(10-3) Sc6InS3 surface (No. 11); ML-DFT-r2SCAN; vacuum work function 3.45 eV